Estimates, from a fitted model

# ML-estimated band gap [eV]; ML-estimated bulk modulus B [gigapascals]; ML-estimated mean atomic volume [Å³ per atom]; ML-estimated θ_D [K]; ML-estimated thermal conductivity κ [W/(m K)]
CaSiMo2O9 (Pca2_1, no. 29) 3.36, 51, 13.82, 403, 2.22
Cs2KIn2Cl9 4.53, 12.6, 31.2, 144, 0.61
BaLaCuSe3 2.09, 46.4, 27.2, 214, 1.05
EuY2PtS6 1.01, 82, 21.1, 269, 1.80
YNaZnSe3 (Cmcm, no. 63) 2.48, 35.8, 24.8, 225, 1.42
LuDy(BO3)2 6.67, 168, 11.24, 487, 5.2
YCuOTe0.05Se0.95 2.53, 89, 16.54, 291, 1.91
AgGaSiS4 3.44, 45.2, 21.4, 275, 0.86
Tb0.6Ce3.4Se3O4 1.52, 84, 19.85, 284, 2.25
Ge0.05TeSi0.95 0.97, 32.9, 27.1, 229, 2.25
BiF2.4I0.6 (Pnma, no. 62) 2.80, 36.2, 18.26, 185, 0.74
Ca2Nb2ClO6 3.88, 90, 14.62, 394, 2.22
Na10MnGe8Se21 2.13, 24.3, 26.6, 181, 0.98
KSc(SO3)2 5.55, 32.2, 15.11, 348, 2.26
KLa0.04Sc0.96Te2 1.63, 31.8, 32.3, 209, 1.66
K1.2Cs0.8MnH9 3.16, 16.6, 13.58, 262, 1.58
Mn7GeSe5I 2.08, 39.8, 22.6, 217, 1.43
Gd4TiSe4S4 0.55, 69, 23.2, 256, 0.88
BAs0.9P0.1 1.82, 146, 13.51, 673, 323
Sr3As0.05Bi0.95P3O12 4.04, 77, 13.86, 386, 1.44
Cs3Bi0.6Sb1.4Br9 2.41, 13.6, 38.3, 127, 0.259
Cu3Bi6Se10Cl 0.58, 41.9, 25.6, 168, 0.501
ScCoO3 1.72, 215, 9.44, 616, 7.3
Ga0.89In0.11CuS2 2.32, 87, 19.06, 338, 4.26